Surrogate-model predictions

With surrogate HSE06, we obtain for Al substituting for Si next to an As atom occupying a C site in 4H-SiC a fixed-charge binding energy (q = 0) of 0.53 eV.